Estimates, from a fitted model

Columns: ML-estimated Debye temperature θ_D [K]; ML-estimated atomic volume Ω [Å³]
rhombohedral Sr₃CdRhO₆ (strontium cadmium rhodium oxide) (R3̄c) 353 14.1
intermetallic Hf₂Ru 267 18.9
Nb₄NiP (niobium nickel phosphide) 413 15.6
ZnCu₂As₇ (zinc copper arsenide) 290 21
intermetallic Pr(GaPd)₂ 189 19.0
LaMoMnVZr 247 19.8
HfNbB 424 14.7
Ba₀.₈₉Ir₃.₆Au₀.₄P₁₂ (barium iridium gold phosphide) 386 16.7
LiEuAs (lithium europium arsenide) 272 23
monoclinic CsTb(WS₄)₂ (C2/c) 177 26
Ba₅Al₅Ge (barium aluminum germanide) 214 32
hexagonal LiNdSi (lithium neodymium silicide) (P6̄2m) 358 22
Nb3Co7 446 12.7
intermetallic TbCoZn 255 18.2
tetragonal CsAs₂Rh₂ (I4/mmm) 219 23
B₀.₄C₁.₆Mn₂.₆₆Rh₅ 355 12.3